{"formula": "Ca₃N₅SbSi₃", "sg": "P6₃", "xc": "ML-r2SCAN+rVV10", "elastic anisotropy (universal index)": 0.6}
{"formula": "Co₆F₁₁O", "sg": "Amm2", "xc": "ML-r2SCAN+U", "elastic anisotropy (universal index)": 4}
{"formula": "TiNi4Bi12", "sg": "Im-3", "xc": "ML-r2SCAN+rVV10", "elastic anisotropy (universal index)": 0.6}
{"formula": "Ba₆Ga₅N", "sg": "R3̄c", "xc": "ML-r2SCAN", "elastic anisotropy (universal index)": 0.19}
{"formula": "Mg₂Pd₃Zn", "sg": "P6₃/mmc", "xc": "ML-r2SCAN", "elastic anisotropy (universal index)": 0.7}
{"formula": "As₄Ca₂Pt₃Rh", "sg": "P4̄m2", "xc": "ML-r2SCAN", "elastic anisotropy (universal index)": 1.3}
{"formula": "CuTaPd2", "sg": "R-3m", "xc": "ML-r2SCAN", "elastic anisotropy (universal index)": 4}
{"formula": "Ca2Tb4Si2P5Pd4", "sg": "P4mm", "xc": "ML-r2SCAN", "elastic anisotropy (universal index)": 0.16}